We used a machine-learned model to estimate what the named method would give for every value below; these are not calculations or measurements. Some random noise has been added.

With ML-estimated r2SCAN+rVV10, the relaxed separation work for Au(111) on X2 oxyorthosilicate-type Y2SiO5(-111) with 4.0 O atoms per square nanometre between them (remark: this method failed a lab check: a work of adhesion's change between two substrates) is about 1.1 J/m2.
Within ML-estimated r2SCAN+rVV10, the relaxed interfacial work of separation for Sb(0001) in contact with tugarinovite-type WO2(111) across an interface containing N at 11.9 atoms per nm² (remark: this method has passed no lab check, and failed one on pairs that react) comes to 0.5 J/m².
Using ML-estimated r2SCAN, we find that the work of separation after relaxation for Pt(111) on Ta3N5(110) (pseudobrookite structure) with 3/4 ML of O where the two meet (remark: not checked against measurements) is about 1.0 J/m2.
The ML-estimated r2SCAN result for the relaxed interfacial work of separation of an overlayer of Al3Sc(111) on TaN(001) (rock salt structure) with 7.6e14 Cl atoms per square centimetre at the buried interface (remark: not checked against measurements) is 0.7 J/m2.
Modelling the Ba(110)/ThO2(111) (fluorite structure) interface with O at a coverage of 1.14 ML (remark: this method failed a lab check: a work of adhesion's change between two substrates) with ML-estimated r2SCAN+rVV10, one finds that the relaxed work of separation (impurity left on the energetically preferred surface) is about 0.4 J/m².
The value we adopt for the ML-estimated r2SCAN+rVV10 relaxed separation energy per unit area of Co(0001)/baddeleyite-type HfO2(111) with C at an areal density of 10.3 nm^-2 between film and substrate (remark: this method failed a lab check: a work of adhesion's change between two substrates) is 1.25 J/m².
Evaluating the relaxed separation work (lower of the values for leaving the impurity on the film or on the substrate) for a film of Nb(110) on HfSi2(111) (C49 structure) with 7.0 S atoms per square nanometre at the interface (remark: not checked against measurements) with ML-estimated r2SCAN gives 0.6 J/m2.
The entry for a layer of Au(111) on a substrate of Co-ended CoSi(111) (FeSi structure) with 0.92 ML of O sandwiched between them (remark: this method has passed no lab check, and failed one on pairs that react) records the ML-estimated r2SCAN+rVV10 relaxed adhesion energy (work per area to split the interface, minimized over which surface keeps the impurity) as 0.28 J/m².
We consider the Cd(0001)/ZrO2(111) (baddeleyite structure) interface after the addition of 7.4e14 atoms/cm² of Zr (remark: not checked against measurements), for which the ML-estimated r2SCAN work of separation is 1.7 J/m².
The ML-estimated r2SCAN data give the work of separation for the W(110)/C-ended W2C(110) (ζ-Fe2N structure) interface with an amount of B equivalent to 0.45 ML (remark: not checked against measurements) as 3.7 J/m2.
